A fitted model's guesses (not first-principles results).

When orthorhombic ScNiAu3Bi3 (Pmmn) is calculated with ML-r²SCAN+rVV10, the ρ is 12.4 g/cm³.